Learned estimates of DFT results for possibly hypothetical materials (not calculations):

compound  symmetry  case  method  remark  result
RbOH·H2O  Cmc21  N on O's site  ML-HSE06  further charges may be stable  (−/0) CTL above the VBM 2.26 eV
Ba₂Sr₂IrPd₂Pt  P4mm  -  ML-r2SCAN  -  predicted band-gap energy 0.00 eV
Ca₂La₃Si₆N₁₅  P1̄  neutral silicon vacancy defect (VSi), Si-rich  ML-r2SCAN  -  ΔE_f 7.15 eV
GaAlS2  R3m  (10-11) surface  ML-r²SCAN+rVV10  -  ionization potential 5.97 eV
BaMnP2O7  P21/c  -  ML-r²SCAN+U+rVV10  -  compression modulus 66 GPa
CaSiTe4HBr3  P21  -  ML-r²SCAN+rVV10  -  compression modulus 13.7 GPa
Fe4Bi2AsSe  P-3m1  -  ML-r2SCAN  -  compression modulus 58 GPa
C₁₆H₂₄Mn₂N₂O₁₀  P1̄  -  ML-HSE06  -  predicted band-gap energy 3.90 eV